Neural-network predictions for known or invented materials (not first-principles results)

amorphous In16.2Sn13.3Ge6.5O64 | ML-r2SCAN+rVV10 (remark: a learned potential made the glass) | mean number of nearest neighbours around a cation 5.57
(01-12)-oriented Ag4CdAt6 surface in R-3c, from the bulk band edges | ML-r2SCAN+rVV10 | electron affinity 4.44 eV
Cs3ReO5 in P212121 | ML-r2SCAN meta-GGA | combined IR intensity of all vibrational modes 3961 km/mol
CsRbSn7Sb4Te9 in Pmmn | ML-r2SCAN with spin–orbit coupling | spin-splitting energy ΔE (CB) 0.0 meV